C7H6ClNS [P-1] by ML-r²SCAN+rVV10 → valence-band hole effective mass 6.5 m_0